Surrogate-model predictions for materials that may not exist (not first-principles results)

Task: estimate the ML-r²SCAN result for Cs6Cd6Te11 in Pbam.
Answer: isotopically pure average lattice thermal conductivity at 300 K (r2SCAN, BTE) 0.3 W/m-K